# Predictions of a model fitted to DFT (not simulated directly)

1. TiPt8 [I4/mmm]: ML-r2SCAN plasma frequency 5.7 eV